Approximate values: calculated results with some random noise added.

The table lists the approximate r²SCAN migration barrier (along [0 1 0]) for O-vacancy-assisted migration of O-site N in zircon-type hafnium silicate (I4_1/amd, no. 141, singly negative) (remark: At the highest saddle the closed shell isn't the lowest electronic state) as about 4.5 eV.
The approximate r²SCAN prediction for the migration barrier (in all three dimensions) of Ru-vacancy-assisted migration of Ru-site Cu in hcp ruthenium (P6_3/mmc, no. 194) is 2.2 eV.
The migration barrier (along [0 0 1]) obtained with approximate HSE06 for Hf-vacancy-assisted migration of Hf-site Sc in polar orthorhombic hafnium oxide (Pca2_1, no. 29, net charge -5) (remark: The guest and the vacancy have formal charges of one sign, so they may repel, and be kept together only by the definition; The r2SCAN search in 96 sites also met a path whose top is at only about 2.2 eV) is 2.8 eV.
Note that the approximate HSE06 migration barrier (along [0 0 1]) for Mn interstitial migration in rutile tin dioxide (P4_2/mnm, no. 136, doubly positive, unpaired electrons: 5) is about 0.36 eV.
